# Output of a DFT surrogate for possibly hypothetical materials (not simulated directly)

ML-r2SCAN+rVV10 with HSE06 band edges predicts that the ZrSiS (001)/La$_{2}$ZrO$_{5}$ (010) [Pnma] contact (remark: this method failed a lab check) has a Schottky barrier Φ$_{n}$ of 3.13 eV. ML-r2SCAN+rVV10 with HSE06 band edges gives the ZrSiS (001)/CuInS$_{2}$ (101) contact (remark: this method failed a lab check) a Schottky barrier Φ$_{n}$ of 0.23 eV. ML-r2SCAN+rVV10 with HSE06 band edges gives the CuTe (001)/AlSb (100) contact, lattice match 2 (remark: this method failed a lab check) a Schottky barrier Φ$_{n}$ of 1.33 eV. ML-r2SCAN+rVV10 with HSE06 band edges predicts that the TaRu (101)/KPrS$_{2}$ (10$\bar{1}$4) contact (remark: this method failed a lab check; 4f levels left out) has a Schottky barrier Φ$_{n}$ of 0.43 eV. ML-r2SCAN+rVV10 with HSE06 band edges predicts that the SrHg (100)/SrMg$_{2}$N$_{2}$ (0001) contact (remark: this method failed a lab check) has a Schottky barrier Φ$_{n}$ of 1.85 eV. ML-r2SCAN+rVV10 with HSE06 band edges gives the Fe (100)/BaSnO$_{3}$ (100) contact, lattice match 3 (remark: this method failed a lab check) a Schottky barrier Φ$_{n}$ of -0.45 eV. ML-r2SCAN+rVV10 with HSE06 band edges predicts that P21/c MoO2(10-1) on I41/a CaZnF4(112) (remark: this method failed a lab check) has a Schottky barrier Φ$_{n}$ of 2.40 eV. ML-r2SCAN+rVV10 with HSE06 band edges predicts that Pm-3m MgAg(110) on I-42d MgGeP2(110) (remark: this method failed a lab check) has a Schottky barrier Φ$_{n}$ of 0.83 eV. ML-r2SCAN+rVV10 with HSE06 band edges gives the Pt (100)/Y$_{6}$WO$_{12}$ (10$\bar{1}$1) contact (remark: this method failed a lab check) a Schottky barrier Φ$_{n}$ of 1.49 eV. ML-r2SCAN+rVV10 with HSE06 band edges gives the V (100)/NbFeSb (100) contact (remark: this method failed a lab check) a Schottky barrier Φ$_{n}$ of 0.45 eV. ML-r2SCAN+rVV10 with HSE06 band edges predicts that the YMg (110)/KBr (100) contact (remark: this method failed a lab check) has a Schottky barrier Φ$_{n}$ of 0.79 eV. ML-r2SCAN+rVV10 with HSE06 band edges gives the Au (110)/SrS (100) contact, lattice match 2 (remark: this method failed a lab check) a Schottky barrier Φ$_{n}$ of 1.35 eV. ML-r2SCAN+rVV10 with HSE06 band edges predicts that Im-3m W(100) on P-31m CaSb2O6(10-12) (remark: this method failed a lab check) has a Schottky barrier Φ$_{n}$ of 0.28 eV. ML-r2SCAN+rVV10 with HSE06 band edges gives P63/mmc AlTi4N3(0001) on Pm-3m Ca3PN(110) (remark: this method failed a lab check) a Schottky barrier Φ$_{n}$ of 1.41 eV. ML-r2SCAN+rVV10 with HSE06 band edges gives the Ir (110)/rhombohedral Ga$_{2}$O$_{3}$ (01$\bar{1}$2) contact (remark: this method failed a lab check) a Schottky barrier Φ$_{n}$ of 1.49 eV. ML-r2SCAN+rVV10 with HSE06 band edges predicts that the RuAl (100)/KH (110) contact (remark: this method failed a lab check) has a Schottky barrier Φ$_{n}$ of 0.84 eV.